Estimates, from a fitted model

# ML-estimated volume per atom [Å³]; ML-estimated energy of formation [eV atom⁻¹]; ML-estimated Debye θ [kelvin]; ML-estimated modulus of compression [GPa]; ML-estimated heat conductivity [W/mK]
K5Be2V3IrO14 14.71 -2.3 337 44 1.77
CuNaH6C5N3O 10.92 -0.18 306 17 1.97
Sr3Al3P3Br9N7 22.0 -1.4 244 34 1.44
Ta2BeN4 10.41 -1.1 498 260 9.1
Li2GaPd 13.88 -0.53 295 71 77
H14C4InN 9.90 -0.08 249 9 1.54
Tl9Ga2 27.3 0.00 83.0 33 29.4
BaNd0.95Gd0.05CuS3 23.8 -1.9 268 56 1.06
RbP3Ca3O11 (space group P2_1/c, #14) 13.96 -3.1 477 67 1.72
Mg3Ir2Si3 15.73 -0.60 387 130 14.6
SeBiCl 27.4 -0.67 149 30 0.98
SiH3 13.81 0.08 254 4.8 7.2
Ca2In5H7O13 10.36 -1.8 420 100 3.16
K3MoO2F5 16.52 -2.7 253 26 1.01
C4H6FO6Ce 10.11 -1.3 363 31 2.28
TbLiSb2 23.8 -0.9 237 57 16.1